Surrogate-model predictions for real and hypothetical materials (not simulated directly):

ML-r2SCAN with HSE06 band edges run on Mg6SeTe5 (space group C2/m), substitutional niobium impurity at the tellurium site (NbTe) (remark: further charges may be stable) finished: (+/0) donor level below the conduction band = 0.9 eV